Surrogate-model predictions (not calculations):

## tetragonal Li2SrUF8 (I-4)
ML-r2SCAN+U results
remark: without LO-TO splitting
highest Γ-point phonon frequency: 519 cm^-1

## tetragonal Ba24NiV7O40 (I-4m2)
ML-r2SCAN+U results
remark: without LO-TO splitting
highest Γ-point phonon frequency: 791 cm^-1

## monoclinic VSi2O6 (C2)
ML-r2SCAN+U results
remark: without LO-TO splitting
highest Γ-point phonon frequency: 1123 cm^-1

## monoclinic CsSbO2 (C2/c)
ML-r2SCAN meta-GGA results
remark: without LO-TO splitting
highest Γ-point phonon frequency: 645 cm^-1

## tetragonal Ag2MgSnS4 (I-42m)
ML-HSE06 hybrid DFT results
remark: without LO-TO splitting
highest Γ-point phonon frequency: 369 cm^-1

## rhombohedral Li3LuO3 (R-3)
ML-r2SCAN meta-GGA results
remark: without LO-TO splitting
highest Γ-point phonon frequency: 645 cm^-1

## rhombohedral BeZnFe4B4O14 (R32)
ML-r2SCAN+U results
remark: without LO-TO splitting
highest Γ-point phonon frequency: 1300 cm^-1

## orthorhombic AgGaZrSe3 (Cmcm)
ML-r2SCAN meta-GGA results
remark: without LO-TO splitting
highest Γ-point phonon frequency: 227 cm^-1

## tetragonal Ca3CdS4 (P4/mmm)
ML-r2SCAN+rVV10 results
remark: without LO-TO splitting
highest Γ-point phonon frequency: 294 cm^-1

## orthorhombic ZrGeTe4 (Cmc21)
ML-r2SCAN+rVV10 results
remark: without LO-TO splitting
highest Γ-point phonon frequency: 245 cm^-1

## cubic FrFeF4 (F-43m)
ML-r2SCAN+U results
remark: without LO-TO splitting
highest Γ-point phonon frequency: 549 cm^-1

## tetragonal BeHgTe2 (I-42m)
ML-r2SCAN meta-GGA results
remark: without LO-TO splitting
highest Γ-point phonon frequency: 449 cm^-1

## orthorhombic ordered Ca0.5Sr0.5Te0.5Se0.5 (Fmm2)
ML-r2SCAN+rVV10 results
remark: without LO-TO splitting
highest Γ-point phonon frequency: 194 cm^-1

## triclinic ordered Ti0.2Hf0.8O2 (P-1)
ML-r2SCAN meta-GGA results
remark: without LO-TO splitting
highest Γ-point phonon frequency: 785 cm^-1

## hexagonal Np3Si5 (P-62m)
ML-r2SCAN meta-GGA results
remark: without LO-TO splitting
highest Γ-point phonon frequency: 406 cm^-1

## monoclinic Na2TiSe3 (C2/m)
ML-r2SCAN+U results
remark: without LO-TO splitting
highest Γ-point phonon frequency: 274 cm^-1

## tetragonal dipotassium selenate (K2SeO4) (I-42m)
ML-r2SCAN meta-GGA results
remark: without LO-TO splitting
highest Γ-point phonon frequency: 857 cm^-1

## trigonal Lu3Sn7F28 (P3)
ML-r2SCAN+rVV10 results
remark: without LO-TO splitting
highest Γ-point phonon frequency: 602 cm^-1

## cubic Ba4Tb2NbRuO12 (Fm-3m)
ML-r2SCAN meta-GGA results
remark: without LO-TO splitting
highest Γ-point phonon frequency: 819 cm^-1

## monoclinic RbPbVS4 (Cm)
ML-r2SCAN meta-GGA results
remark: without LO-TO splitting
highest Γ-point phonon frequency: 508 cm^-1

## cubic CuIn2AlTe2 (I-43m)
ML-r2SCAN+rVV10 results
remark: without LO-TO splitting
highest Γ-point phonon frequency: 308 cm^-1

## monoclinic KCu2S3 (P21/c)
ML-r2SCAN+rVV10 results
remark: without LO-TO splitting
highest Γ-point phonon frequency: 441 cm^-1

## tetragonal Cu2NiO3 (P42mc)
ML-r2SCAN+U results
remark: without LO-TO splitting
highest Γ-point phonon frequency: 589 cm^-1

## tetragonal ordered Cs1.5Rb1.5ClO4 (P4/m)
ML-r2SCAN meta-GGA results
remark: without LO-TO splitting
highest Γ-point phonon frequency: 900 cm^-1

## tetragonal ordered Zn0.5Hg0.5SiAs2 (I-4)
ML-HSEsol results
remark: without LO-TO splitting
highest Γ-point phonon frequency: 406 cm^-1

## orthorhombic BaCu2S2 (Fddd)
ML-r2SCAN+rVV10 results
remark: without LO-TO splitting
highest Γ-point phonon frequency: 312 cm^-1

## orthorhombic HfMoAl (Amm2)
ML-r2SCAN meta-GGA results
remark: without LO-TO splitting
highest Γ-point phonon frequency: 389 cm^-1

## monoclinic CsY5S8 (C2/m)
ML-r2SCAN meta-GGA results
remark: without LO-TO splitting
highest Γ-point phonon frequency: 339 cm^-1

## monoclinic strontium pyroniobate (Sr2Nb2O7) (C2/m)
ML-r2SCAN meta-GGA results
remark: without LO-TO splitting
highest Γ-point phonon frequency: 885 cm^-1

## orthorhombic cadmium germanium diphosphide (CdGeP2) (C222)
ML-r2SCAN+rVV10 results
remark: without LO-TO splitting
highest Γ-point phonon frequency: 394 cm^-1

## monoclinic Ra3Co2O7 (P2/c)
ML-r2SCAN meta-GGA results
remark: without LO-TO splitting
highest Γ-point phonon frequency: 642 cm^-1

## orthorhombic LaYGe2O7 (Imma)
ML-r2SCANh results
remark: without LO-TO splitting
highest Γ-point phonon frequency: 780 cm^-1